Crystal & Symmetry & Case & Method & Remark & Formation energy with the Fermi level at midgap [eV] \\
\hline
tetragonal calcium beryllium nitride (Ca$_2$BeN$_2$) & I4/mmm, tetragonal & Ca$_{N}$ defect, in the growth that favours it most & ML-r2SCAN with HSE06 band edges & further charges may be stable & 3.37 \\
rhombohedral magnesium sulfide (MgS) & R3m, rhombohedral & F$_{S}$ defect, in the growth that favours it most & ML-r2SCAN with HSE06 band edges & further charges may be stable & 0.58 \\
monoclinic yttrium lead oxide (Y$_2$Pb$_2$O$_7$) & C2/m, monoclinic & Sb$_{Pb}$ defect, in the growth that favours it most & ML-r2SCAN with HSE06 band edges & further charges may be stable & -0.56 \\
BiAsO4 & P21/m & Mg on Bi's site, in the growth that favours it most & ML-r2SCAN with HSE06 band edges & further charges may be stable & 1.22 \\